Y3Zn2Al [P-3m1], Al and Zn on each other's sites, charge: 0 | ML-r2SCAN | site-exchange energy for two neighboring atoms 0.03 eV